Output of a DFT surrogate for possibly hypothetical materials (not first-principles results).

[ML-r2SCAN+rVV10 with HSE06 band edges] SiGe(110)/Ag2O(100) stack: CBM of SiGe relative to Ag2O = 0.8 eV